{"compound": "Cs4Ga2SiTe2S5", "space_group": "P-1", "method": "ML-r2SCAN meta-GGA", "formation energy [eV/atom]": -1.16}
{"compound": "CeRu3Al2", "space_group": "P4/mmm", "method": "ML-r2SCAN meta-GGA", "formation energy [eV/atom]": -0.58}
{"compound": "NiSe2Cl", "space_group": "C2/m", "method": "ML-r2SCAN+rVV10", "formation energy [eV/atom]": -0.42}
{"compound": "AgNb5Se8", "space_group": "C2/m", "method": "ML-r2SCAN meta-GGA", "formation energy [eV/atom]": -0.89}
{"compound": "K4NaGa2AgGe8F24", "space_group": "Imm2", "method": "ML-r2SCAN+rVV10", "formation energy [eV/atom]": -2.42}
{"compound": "RaCdO2", "space_group": "I4/mcm", "method": "ML-r2SCAN+rVV10", "formation energy [eV/atom]": -1.94}
{"compound": "Ti2Mo15S19", "space_group": "P63/m", "method": "ML-r2SCAN meta-GGA", "formation energy [eV/atom]": -0.87}
{"compound": "Si4P3C2F18", "space_group": "P-1", "method": "ML-r2SCAN+rVV10", "formation energy [eV/atom]": -2.59}